ML estimates for materials that may not exist (not first-principles results).

When a film of largely disordered La on a-ZrO2, with 2 O/nm² at the interface is calculated with ML-r²SCAN (remark: a learned potential made the glass), the unrelaxed W_sep is 4.5 J/m^2.